Estimates from a network trained on simulations for materials that may not exist (not simulated directly):

With ML-r2SCAN+rVV10 shifted to the HSE06 gap, we obtain for HgMgTe2 (Cm) a static index of refraction (electronic only) of 2.76.
With ML-r2SCAN+U shifted to the HSE06 gap, we obtain for Cu3Au4V6O24 (P-1) a static index of refraction (electronic only) of 2.15.
With ML-r2SCAN+rVV10 shifted to the HSE06 gap, we obtain for PdPt3S8 (R-3m) a static index of refraction (electronic only) of 3.53.
With ML-r2SCAN+rVV10 shifted to the HSE06 gap, we obtain for C30H22F10V2O4 (P-1) a static index of refraction (electronic only) of 1.74.
With ML-r2SCAN+rVV10 shifted to the HSE06 gap, we obtain for Sc3BiH2Br9Cl (P3m1) a static index of refraction (electronic only) of 2.09.
Calculations on Na2Nb2Fe2Pt3S3 (P-3m1) with ML-r2SCAN shifted to the HSE06 gap yield a static index of refraction (electronic only) of 4.28.
With ML-r2SCAN+rVV10 shifted to the HSE06 gap, we obtain for C5H4O3Br2 (P63/m) a static index of refraction (electronic only) of 1.78.
With ML-r2SCAN+rVV10 shifted to the HSE06 gap, we obtain for C12H14P2O4S (Pc) a static index of refraction (electronic only) of 1.73.
With ML-r2SCAN shifted to the HSE06 gap, we obtain for Bi2MoO6 (Aea2) a static index of refraction (electronic only) of 2.40.
With ML-r2SCAN+rVV10 shifted to the HSE06 gap, we obtain for AgAuY2Te4 (I-4) a static index of refraction (electronic only) of 3.03.
Calculations on PdGa2O5 (Pnnm) with ML-r2SCAN shifted to the HSE06 gap + spin-orbit coupling yield a static index of refraction (electronic only) of 2.28.
Calculations on Li4MnIrO6 (C2) with ML-r2SCAN+U shifted to the HSE06 gap yield a static index of refraction (electronic only) of 2.40.
With ML-r2SCAN shifted to the HSE06 gap, we obtain for Na2CrWS4 (P2/m) a static index of refraction (electronic only) of 2.92.
Calculations on RbCs2BiCl6 (P1) with ML-r2SCAN+rVV10 shifted to the HSE06 gap yield a static index of refraction (electronic only) of 1.74.
Calculations on KNa7Hf2Se8 (P21/c) with ML-r2SCAN+rVV10 shifted to the HSE06 gap yield a static index of refraction (electronic only) of 2.11.
Calculations on Sr3AlP3 (Pnma) with ML-r2SCAN+rVV10 shifted to the HSE06 gap yield a static index of refraction (electronic only) of 2.73.
Calculations on NiWO3(SeO3) (R3) with ML-r2SCAN+rVV10 shifted to the HSE06 gap yield a static index of refraction (electronic only) of 2.11.
Calculations on Li2In2S3Se (C2) with ML-r2SCAN+rVV10 shifted to the HSE06 gap yield a static index of refraction (electronic only) of 2.21.
With ML-r2SCAN shifted to the HSE06 gap, we obtain for NaNpF6 (Fm-3m) a static index of refraction (electronic only) of 1.416.
With ML-r2SCAN shifted to the HSE06 gap + spin-orbit coupling, we obtain for LaIBrH (R3m) a static index of refraction (electronic only) of 2.12.
With ML-r2SCAN+rVV10 shifted to the HSE06 gap, we obtain for Ti12Co3P14Se28N3 (P21) a static index of refraction (electronic only) of 3.24.
With ML-r2SCAN shifted to the HSE06 gap, we obtain for barium aluminate (BaAl2O4) (R-3m) a static index of refraction (electronic only) of 1.65.
Calculations on Li2TeCl6 (P-31m) with ML-r2SCAN+rVV10 shifted to the HSE06 gap yield a static index of refraction (electronic only) of 2.11.
With ML-r2SCAN shifted to the HSE06 gap, we obtain for Li2MgO2 (P21/c) a static index of refraction (electronic only) of 1.63.
Calculations on Tl3Sc3NpS8 (R-3m) with ML-r2SCAN+rVV10 shifted to the HSE06 gap yield a static index of refraction (electronic only) of 2.62.
Calculations on Rb2K3AgCl6 (C2/m) with ML-r2SCAN+rVV10 shifted to the HSE06 gap yield a static index of refraction (electronic only) of 1.594.
With ML-r2SCAN+U shifted to the HSE06 gap, we obtain for CsNi2P3O10 (P21/m) a static index of refraction (electronic only) of 1.66.
With ML-r2SCAN+rVV10 shifted to the HSE06 gap, we obtain for Ga4AsP3 (Amm2) a static index of refraction (electronic only) of 3.05.
With ML-r2SCAN+rVV10 shifted to the HSE06 gap, we obtain for K2MgCdBi2 (Ibam) a static index of refraction (electronic only) of 3.32.
With ML-r2SCAN shifted to the HSE06 gap, we obtain for Na2Tl2PuS4 (C2/m) a static index of refraction (electronic only) of 2.56.
With ML-r2SCAN+rVV10 shifted to the HSE06 gap, we obtain for IrSCl (P3m1) a static index of refraction (electronic only) of 2.82.
Calculations on C14H10CdN6O6 (C2/c) with ML-r2SCAN+rVV10 shifted to the HSE06 gap yield a static index of refraction (electronic only) of 1.83.